Estimates for ideal, clean interfaces

| crystal | theory | remark | interfacial work of separation [J/m^2] |
|---|---|---|---|
| Pnma Ru2Si(010) on P63/mmc Ta4AlC3(0001) | ML-predicted r2SCAN+rVV10 | - | 5.43 |
| cubic Nb₃Pt(111)/cubic K(100) junction | ML-predicted r2SCAN+rVV10 | - | 1.15 |
| P-4m2 Ga2AsP(112) [zincblende (110)] on P-4m2 AlGaAs2(112) [zincblende (110)] | ML-predicted r2SCAN+rVV10 | - | 1.89 |
| hexagonal Nb₄AlC₃(0001)/cubic CdS(111)A junction | ML-predicted r2SCAN+rVV10 | this method failed a lab check: work of separation | 2.9 |
| Pm-3m AuZn(110) on P-62m CaP(10-10) | ML-predicted r2SCAN+rVV10 | this method failed a lab check: work of separation | 1.83 |
| cubic YNi₂(111)/cubic YZn(100) junction | ML-predicted r2SCAN+rVV10 | - | 3.2 |
| tetragonal Hf₂Si(211)/InSe(0001) [P6̄m2] junction | ML-predicted r2SCAN+rVV10 | this method failed a lab check: work of separation | 1.38 |
| hexagonal Ti₂GaC(0001)/cubic Nb₃Te(110) junction | ML-predicted r2SCAN+rVV10 | - | 3.99 |
| hexagonal WC(112̄0)/rhombohedral Ba₃V₂O₈(0001) junction | ML-predicted r2SCAN+rVV10 | this method failed a lab check: work of separation | 1.53 |
| hexagonal ZrB₂(101̄1)/cubic KBr(110) junction | ML-predicted r2SCAN+rVV10 | this method failed a lab check: work of separation | 0.59 |
| Pm-3m RbAu(110) on Pm-3m SrTiO3(110) | ML-predicted r2SCAN+rVV10 | - | 0.88 |
| Ni(111) on CaWO₄(112) | ML-predicted r2SCAN+rVV10 | this method failed a lab check: a work of adhesion's change between two substrates | 0.92 |
| hexagonal MoP(101̄0)/HfO₂(010) [Pbca] junction | ML-predicted r2SCAN+rVV10 | this method failed a lab check: work of separation | 1.47 |
| monoclinic Ir₄Si₅(100)/orthorhombic PtSi(100) junction | ML-predicted r2SCAN+rVV10 | - | 3.52 |
| orthorhombic IrSi(101)/tetragonal Cu₂ZnGeSe₄(101) junction | ML-predicted r2SCAN+rVV10 | this method failed a lab check: work of separation | 1.38 |
| trigonal PtTe₂(0001)/hexagonal NbN(101̄1) junction | ML-predicted r2SCAN+rVV10 | - | 1.99 |